Formula; Space group; System; Functional; Surface energy per unit area [J/m2]
WCoN(210); Pnma; -; ML-DFT (r2SCAN); 2.16
Lu₄CSi₂(001); I4/mmm; -; ML-DFT (r2SCAN); 0.98
CsMgGaF₆(010); Cc; -; ML-r²SCAN+rVV10; 0.59
BiPt₃Ni₄O₁₂(110); Im3̄; -; ML-DFT (r2SCAN); 1.41
MgHfGe₃O₉(101̄1); R3̄; -; ML-r²SCAN+rVV10; 1.56
Tc₄As₃O₄(100); Amm2; -; ML-DFT (r2SCAN); 0.40
HfW₄C₅(101̄2); P6₃/mmc; -; ML-DFT (r2SCAN); 3.46
Ir3PtMnGa3; P4mm; (001) surface; ML-DFT (r2SCAN); 1.54
Ti6Co7Al16; I4/mmm; (100) surface; ML-DFT (r2SCAN); 2.03
Rb₃LiP₂Te₂(010); Pnma; -; ML-DFT (r2SCAN); 0.22
RbBaYWO₆(116); P4₂/mmc; -; ML-DFT (r2SCAN); 1.14
Rb₄Hf₅O₁₂(101̄4); R3̄; -; ML-DFT (r2SCAN); 0.78
Li₂V₅Te₅(001); Amm2; -; ML-DFT (r2SCAN); 0.17
Mg₂CdF₆(010); Pbcn; -; ML-r²SCAN+rVV10; 0.88
Er3CuGeS7; P63; (10-11) surface; ML-DFT (r2SCAN); 0.73
GaPtSb; F-43m; (331) surface; ML-DFT (r2SCAN); 0.61